Rough figures, taken from calculations and perturbed at random.

The conduction band lineup (film measured from the substrate) for P-1 HfZrO4(001) [baddeleyite (001)] on Pnma Sr3SiO(010), according to approximate r2SCAN+rVV10 with HSE06 band edges, is about 0.43 eV.
With approximate HSE06 (VASP, unrelaxed), the segregation energy E_seg from the bulk for Al for Si in plane 1 (site 5, with 1 Ti and 4 Si as neighbours) at a contact of amorphous Ti0.50Si0.50 on Si, wide sample 6 is about -1.43 eV.
If approximate r2SCAN+rVV10 is used for Fd-3m NdMg2(110) on Ia-3d Gd3Ga5O12(110) (remark: this method failed a lab check: work of separation), the resulting work of interfacial separation is about 2.9 J/m2.
The table lists the approximate hybrid DFT (HSE06) E_seg (relative to bulk In0.5Al0.5As) for interfacial Sn occupying Al or In lattice sites in the In0.5Al0.5As/InP(001) heterostructure (1.43×10¹⁴ cm⁻²) as -0.1 eV.
Density functional theory with approximate DFT (r2SCAN) puts the charge-state transition level (1+/0) referenced to the VBM for Cl on O's site next to N on O's site in α-Al2O3 (R-3c) at about 1.8 eV.
Here the charge-state transition level (1+/0) under the CBM for a substitutional nitrogen impurity at the oxygen site adjacent to a substitutional nitrogen impurity at the oxygen site in hafnon (HfSiO4) is given by approximate hybrid DFT (HSE06) as 4.44 eV.
The approximate DFT (r2SCAN) value of the valence band lineup (Al0.5Ga0.5As measured from GaAs) for the Al0.5Ga0.5As/GaAs(001) interface is about -0.26 eV.
For a system consisting of a vertical CF/In2Se3-oct heterostructure of monolayers (remark: this method failed a lab check: barrier for holes), the approximate r2SCAN+rVV10 with HSE06 band edges valence band lineup (bottom layer measured from the top layer) is 2.2 eV.
For reference, the approximate DFT (r2SCAN) unrelaxed work of separation for largely disordered CaMg on a HfO2 substrate (remark: a learned potential made the glass) is 2.0 J/m2.
System: a substitutional fluorine impurity at the oxygen site adjacent to a substitutional lanthanum impurity at the hafnium site in monoclinic HfO2 (P21/c); functional: approximate DFT (r2SCAN); charge-state transition level (0/2−) referenced to the VBM: about 5.0 eV.
System: antimony interstitial migration in diamond-cubic C (Fd-3m, q=+1, unpaired electrons: 2) (remark: The final single points moved r2SCAN's barrier by +0.16 eV, so it depends on the k-points, or on which electronic state a run finds; If the spin changes on the way, to 0 unpaired electrons, the barrier in r2SCAN could be as low as 5.20 eV; If the spin changes on the way, to 0 unpaired electrons, the barrier in HSE06 could be as low as 5.27 eV); functional: approximate hybrid DFT (HSE06); ΔEm for 3D migration: about 6.76 eV.
Our approximate DFT (r2SCAN) estimate of the relative energy (Ga site in the 2nd atomic layer of In0.25Ga0.75As vs. main interface site) for B in place of Ga or In at the interface of In0.25Ga0.75As on GaAs(001) (1.56×10¹⁴ per cm²) is about 0.02 eV.
Using approximate r2SCAN (VASP, relaxed, spin orbit: False), we find that the change in electron barrier height (ΔΦB,n) for Sb for Si in plane 3 (site 4, with 4 Si as neighbours) at a contact of amorphous Ti0.50Si0.50 on Si, sample 14 is 0.0 eV.
For the AlAsP (P fraction 0.25)/In0.25Ga0.75As0.3125P0.6875 heterojunction (substrate: GaAs0.5P0.5(001)), we find the approximate HSE06+SOC conduction band lineup (second layer measured from the first layer) to be 0.34 eV.
